Machine-learning estimates, not calculations

An extra Li atom between lattice sites with an extra C atom between lattice sites as its nearest neighbour in monoclinic HfO2 was studied in surrogate HSE06, where its pair binding energy at total charge +3 equals -0.06 eV.